{"formula": "Al2BiSbO6", "sg": "No. 83", "xc": "ML-r2SCAN", "remark": "without LO-TO splitting", "highest zone-center phonon [cm-1]": 850}
{"formula": "VAlY3S7", "sg": "No. 173", "xc": "ML-r2SCAN", "remark": "without LO-TO splitting", "highest zone-center phonon [cm-1]": 489}
{"formula": "Cr6Sc2Ba6O27", "sg": "No. 63", "xc": "ML-r2SCAN", "remark": "without LO-TO splitting", "highest zone-center phonon [cm-1]": 992}
{"formula": "Nb2Ba4TeO12", "sg": "No. 160", "xc": "ML-r2SCAN", "remark": "without LO-TO splitting", "highest zone-center phonon [cm-1]": 829}